Estimates for ideal, clean interfaces

{"compound": "Mg2Sn(110) [Fm-3m] on a CdTe(110) [F-43m] substrate", "method": "ML-r2SCAN+rVV10", "interfacial work of separation [J/m²]": 1.12}
{"compound": "YB4(100) [P4/mbm] on an AlTi4N3(0001) [P63/mmc] substrate", "method": "ML-r2SCAN+rVV10", "interfacial work of separation [J/m²]": 3.07}
{"compound": "Na(110) deposited on SrHfO3(001)", "method": "ML-r2SCAN+rVV10", "remark": "this method failed a lab check: a work of adhesion's change between two substrates", "interfacial work of separation [J/m²]": 0.71}
{"compound": "TaN(100) [Fm-3m] on a Gd2BiO2(001) [I4/mmm] substrate", "method": "ML-r2SCAN+rVV10", "interfacial work of separation [J/m²]": 1.84}
{"compound": "CuPd(110) deposited on La-terminated La2SiO5(010)", "method": "ML-r2SCAN+rVV10", "remark": "this method failed a lab check: a work of adhesion's change between two substrates", "interfacial work of separation [J/m²]": 1.19}
{"compound": "Bi(0001) deposited on Ti-terminated Ti2AlC(0001)", "method": "ML-r2SCAN+rVV10", "remark": "this method has passed no lab check, and failed one on pairs that react", "interfacial work of separation [J/m²]": 2.24}
{"compound": "C2/c Ta6S(001) on R3m InSe(0001)", "method": "ML-r2SCAN+rVV10", "remark": "this method failed a lab check: work of separation", "interfacial work of separation [J/m²]": 2.06}
{"compound": "AuBr(001) [P42/ncm] on a NaF(100) [Fm-3m] substrate", "method": "ML-r2SCAN+rVV10", "interfacial work of separation [J/m²]": 0.17}